Task: estimate the ML-r²SCAN with hybrid band edges result for a-Hf0.8Mg0.2O1.1N0.47 deposited on GaN (remark: a learned potential made the glass; this method failed a lab check).
Answer: electron tunneling barrier 1.2 eV

Task: estimate the ML-r²SCAN with hybrid band edges result for a-Nb2O5 deposited on 3C-SiC (remark: a learned potential made the glass; this method failed a lab check).
Answer: electron tunneling barrier 0.7 eV

Q: What does ML-r²SCAN with hybrid band edges give for a-Tb0.6In0.4O1.5 deposited on GaN (remark: a learned potential made the glass; this method failed a lab check; 4f levels left out)?
A: The electron tunneling barrier is -0.3 eV.

Q: What does ML-r²SCAN with hybrid band edges give for a-Be0.9Ti0.1O1.1 deposited on GaP (remark: a learned potential made the glass; this method failed a lab check)?
A: The electron tunneling barrier is 1.6 eV.

Task: estimate the ML-r²SCAN with hybrid band edges result for a-Al0.6Si0.4O1.24N0.31 deposited on 4H-SiC (remark: a learned potential made the glass; this method failed a lab check).
Answer: electron tunneling barrier 1.4 eV

Task: estimate the ML-r²SCAN with hybrid band edges result for a-Ti0.8La0.2O1.9 deposited on WSe2 monolayer (remark: a learned potential made the glass; this method failed a lab check).
Answer: electron tunneling barrier 0.3 eV

Q: What does ML-r²SCAN with hybrid band edges give for a-Sr0.6Zr0.4O1.02P0.25 deposited on 3C-SiC (remark: a learned potential made the glass; this method failed a lab check)?
A: The electron tunneling barrier is 2.0 eV.

Q: What does ML-r²SCAN with hybrid band edges give for a-ZnO0.73N0.18 deposited on GaN (remark: a learned potential made the glass; this method failed a lab check)?
A: The electron tunneling barrier is -0.8 eV.

Q: What does ML-r²SCAN with hybrid band edges give for a-Si0.9Sc0.1O1.95 deposited on Ge7Sn (remark: a learned potential made the glass; this method failed a lab check)?
A: The electron tunneling barrier is 4.6 eV.

Task: estimate the ML-r²SCAN with hybrid band edges result for a-LaGaO3 deposited on GaN (remark: a learned potential made the glass; this method failed a lab check).
Answer: electron tunneling barrier 1.3 eV

Task: estimate the ML-r²SCAN with hybrid band edges result for a-B0.8Ti0.2O1.37N0.15 deposited on MoSe2 monolayer (remark: a learned potential made the glass; this method failed a lab check).
Answer: electron tunneling barrier 1.2 eV

Task: estimate the ML-r²SCAN with hybrid band edges result for a-Ho0.7Si0.3O1.41N0.16 deposited on GaAs (remark: a learned potential made the glass; this method failed a lab check; 4f levels left out).
Answer: electron tunneling barrier 2.2 eV

Task: estimate the ML-r²SCAN with hybrid band edges result for a-Y2O3 deposited on 4H-SiC (remark: a learned potential made the glass; this method failed a lab check).
Answer: electron tunneling barrier -0.2 eV

Q: What does ML-r²SCAN with hybrid band edges give for amorphous RaO on GaN (remark: a learned potential made the glass; this method failed a lab check)?
A: The electron tunneling barrier is 0.6 eV.

Task: estimate the ML-r²SCAN with hybrid band edges result for amorphous Tb0.8Ca0.2O1.4 on 4H-SiC (remark: a learned potential made the glass; this method failed a lab check; 4f levels left out).
Answer: electron tunneling barrier -0.3 eV

Task: estimate the ML-r²SCAN with hybrid band edges result for a-Sr0.6Ta0.4O1.6 deposited on InP (remark: a learned potential made the glass; this method failed a lab check).
Answer: electron tunneling barrier 2.5 eV